{"formula": "Ti4ScC5", "sg": "R-3m", "xc": "ML-DFT (r2SCAN)", "bulk elastic modulus [GPa]": 242}